{"compound": "Rh4Ir3", "space_group": "Immm", "method": "ML-r2SCAN", "largest atomic moment [μB]": 0.368}